Compound & Symmetry & Case & Theory & Work function [eV] \\
\hline
NdAl2C2 & P-3m1 & (0001) surface & ML-r2SCAN meta-GGA & 3.07 \\